# Approximate values from a learned model

formula  symmetry  theory  distance to the next valence band of its spin [eV]
C20H28CuNa2O26  C2/m  ML-r²SCAN+rVV10  0.58
Mg3RuO5  Cmme  ML-r²SCAN+U  0.05
Na3MnBr5  I4/mcm  ML-r²SCAN+U+rVV10  0.01
Ca2VSbO6  R3  ML-DFT (r2SCAN)  0.02
Rb6Mn2Fe9P6WO33  R3  ML-r²SCAN+U  0.03
Fr6RbNa2Eu3Br18  Fm-3m  ML-r²SCAN+rVV10  0.00
Hf5V11O24  I-42m  ML-r²SCAN+U  0.01
RuCr3P6Te2O24  P1  ML-r²SCAN+U  0.30
Ge3CoF8  P1  ML-r²SCAN+U  0.09
CuMo(PO4)2  P21/m  ML-r²SCAN+U  0.01
Mn3Al4V6O24  P-1  ML-r²SCAN+U  0.04
CeB12H12  P31c  ML-DFT (r2SCAN)  0.00
CrNpO6  C2  ML-r²SCAN+rVV10  0.27
CaMnAs2O7  C2/m  ML-r²SCAN+U  0.08
CeMgPa2O8  I-4m2  ML-DFT (r2SCAN)  0.08
ordered Mg0.5Zn0.5Mo2O4  F-43m  ML-r²SCAN+U  0.01
FeGa4B2O10  P21/c  ML-r²SCAN+U  0.04
Mn2BrH3  C2/m  ML-r²SCAN+U+rVV10  0.07
K2MnI2Cl2  C2/m  ML-r²SCAN+U+rVV10  0.06
MoV5O15  P21/m  ML-r²SCAN+U+rVV10  0.02
Ba2CrSbO6  C2/m  ML-r²SCAN+U  0.07
C14H38N4NiO10  P-1  ML-r²SCAN+rVV10  0.66
ordered K0.5Li0.5PuO2  Cmcm  ML-r²SCAN+U  0.00
Cs2BeMnS4  Fddd  ML-r²SCAN+rVV10  0.01